Estimated by a model fitted to DFT

At the ML-predicted HSE06 level, a defect pair of substitutional tellurium on the oxygen site and substitutional tungsten on the zirconium site (Te(O)–W(Zr)) in baddeleyite (ZrO2) shows a pair binding energy (> 0 is attractive) for Fermi level at the host's own trapped hole's level of -1.7 eV.

According to ML-predicted HSE06, a defect pair of substitutional magnesium on the aluminum site and an aluminum vacancy defect (Mg(Al)–Vac(Al)) in aluminum arsenide (AlAs) has a pair binding energy (> 0 is attractive) for neutral pair from neutral constituents of 0.67 eV.

At the ML-HSE06 level, Sn on Al's site next to a vacancy of O in α-Al2O3 in R-3c shows a pair binding energy (> 0 is attractive) for Sn(Al)⁻ + Vac(O)²⁻ ⇌ (Sn(Al)–Vac(O))³⁻ of 2.55 eV.

At the surrogate HSE06 level, In on Si's site next to Y on Si's site in 3C-SiC in F-43m shows a pair binding energy (> 0 is attractive) for neutral pair from neutral constituents of 0.27 eV.

According to estimated HSE06, Ge on W's site next to interstitial K in 2H-WS2 in P63/mmc has a pair binding energy (> 0 is attractive) for Ge(W)²⁻ + K(i)⁺ ⇌ (Ge(W)–K(i))⁻ of 1.13 eV.

According to ML-estimated HSE06, a defect pair of substitutional lanthanum on the hafnium site and carbon at an interstitial site (La(Hf)–C(i)) in monoclinic hafnium zirconium oxide (HfZrO4) in Pc (ordered alloy) has a pair binding energy (> 0 is attractive) for Fermi level at the conduction band minimum of 0.18 eV.

At the estimated HSE06 level, a defect pair of substitutional arsenic on the germanium site and a germanium vacancy defect (As(Ge)–Vac(Ge)) in zinc-blende SiGe (ordered alloy) shows a pair binding energy (> 0 is attractive) for As(Ge)⁺ + Vac(Ge)²⁻ ⇌ (As(Ge)–Vac(Ge))⁻ of 0.99 eV.

According to ML-estimated HSE06, a defect pair of substitutional boron on the hafnium site and substitutional tin on the hafnium site (B(Hf)–Sn(Hf)) in zircon-type HfSiO4 has a pair binding energy (> 0 is attractive) for B(Hf)²⁻ + Sn(Hf)²⁻ ⇌ (B(Hf)–Sn(Hf))⁴⁻ of -0.43 eV.

At the ML-estimated HSE06 level, a defect pair of substitutional germanium on the zinc site and substitutional tin on the zinc site (Ge(Zn)–Sn(Zn)) in zinc telluride (ZnTe) shows a pair binding energy (> 0 is attractive) for Ge(Zn)⁰ + Sn(Zn)⁰ ⇌ (Ge(Zn)–Sn(Zn))⁰ of 0.2 eV.

According to estimated HSE06, a defect pair of a substitutional fluorine atom and carbon at an interstitial site (F(Si)–C(i)) in Si has a pair binding energy (> 0 is attractive) for Fermi level in the middle of the gap of 3.3 eV.

At the ML-estimated HSE06 level, a defect pair of substitutional antimony on the gallium site and oxygen at an interstitial site (Sb(Ga)–O(i)) in CuAu-I ordered InGaAs2 (ordered alloy) shows a pair binding energy (> 0 is attractive) for Sb(Ga)²⁺ + O(i)⁰ + e⁻ ⇌ (Sb(Ga)–O(i))⁺ of 0.06 eV.

At the estimated HSE06 level, a defect pair of substitutional phosphorus on the silicon site and substitutional sulfur on the nitrogen site (P(Si)–S(N)) in β-Si3N4 shows a pair binding energy (> 0 is attractive) for P(Si)⁻ + S(N)⁻ ⇌ (P(Si)–S(N))²⁻ of 2.43 eV.

According to ML-estimated HSE06, a defect pair of beryllium at an interstitial site and an oxygen interstitial (Be(i)–O(i)) in cubic Y2O3 has a pair binding energy (> 0 is attractive) for neutral pair from neutral constituents of 6.16 eV.

At the estimated HSE06 level, S on O's site next to Si on O's site in alpha-quartz SiO2 in P3221 shows a pair binding energy (> 0 is attractive) for Fermi level at the conduction band minimum of 1.07 eV.

At the ML-HSE06 level, a defect pair of substitutional phosphorus on the aluminum site and nickel at an interstitial site (P(Al)–Ni(i)) in aluminum nitride (AlN) shows a pair binding energy (> 0 is attractive) for P(Al)²⁺ + Ni(i)⁰ ⇌ (P(Al)–Ni(i))²⁺ of 0.48 eV.

According to surrogate HSE06, a defect pair of substitutional strontium on the gallium site and lithium at an interstitial site (Sr(Ga)–Li(i)) in β-Ga2O3 has a pair binding energy (> 0 is attractive) for neutral pair from neutral constituents of 3.91 eV.

At the surrogate HSE06 level, a defect pair of substitutional calcium on the gallium site and substitutional hafnium on the gallium site (Ca(Ga)–Hf(Ga)) in gallium nitride (GaN) shows a pair binding energy (> 0 is attractive) for Ca(Ga)⁰ + Hf(Ga)⁺ ⇌ (Ca(Ga)–Hf(Ga))⁺ of 0.24 eV.

At the ML-estimated HSE06 level, a defect pair of substitutional indium on the zinc site and substitutional strontium on the zinc site (In(Zn)–Sr(Zn)) in zinc oxide (ZnO) shows a pair binding energy (> 0 is attractive) for In(Zn)⁺ + Sr(Zn)⁰ ⇌ (In(Zn)–Sr(Zn))⁺ of -0.03 eV.

At the surrogate HSE06 level, a defect pair of substitutional scandium on the hafnium site and substitutional tantalum on the hafnium site (Sc(Hf)–Ta(Hf)) in ferroelectric orthorhombic HfO2 shows a pair binding energy (> 0 is attractive) for Sc(Hf)⁻ + Ta(Hf)⁺ ⇌ (Sc(Hf)–Ta(Hf))⁰ of 0.26 eV.

According to ML-predicted HSE06, a defect pair of substitutional magnesium on the lanthanum site and an oxygen interstitial (Mg(La)–O(i)) in hexagonal La2O3 has a pair binding energy (> 0 is attractive) for Mg(La)⁻ + O(i)²⁺ ⇌ (Mg(La)–O(i))⁺ of 0.91 eV.

At the ML-estimated HSE06 level, a defect pair of substitutional aluminum on the indium site and substitutional beryllium on the indium site (Al(In)–Be(In)) in bixbyite In2O3 shows a pair binding energy (> 0 is attractive) for Fermi level in the middle of the gap of -0.01 eV.

According to estimated HSE06, a defect pair of substitutional antimony on the tin site and copper at an interstitial site (Sb(Sn)–Cu(i)) in rutile SnO2 in P42/mnm has a pair binding energy (> 0 is attractive) for Fermi level at the valence band maximum of -1 eV.

At the ML-estimated HSE06 level, a defect pair of hydrogen at an interstitial site and manganese at an interstitial site (H(i)–Mn(i)) in cubic copper oxide (Cu2O) in Pn-3m shows a pair binding energy (> 0 is attractive) for Fermi level in the middle of the gap of 1.33 eV.

At the ML-predicted HSE06 level, a defect pair of substitutional rhenium on the titanium site and hydrogen at an interstitial site (Re(Ti)–H(i)) in rutile (TiO2) shows a pair binding energy (> 0 is attractive) for Re(Ti)²⁺ + H(i)⁺ ⇌ (Re(Ti)–H(i))³⁺ of -0.01 eV.